Estimated by a model fitted to DFT

Q: What does ML-HSE06 give for a complex of a single Te atom replacing O and Y at a site normally held by Hf at nearest-neighbour separation in monoclinic HfO2 [P21/c]?
A: The charge-conserving binding energy for Te_O(+6) + Y_Hf(-1) → Te_O–Y_Hf(+5) is 1.71 eV.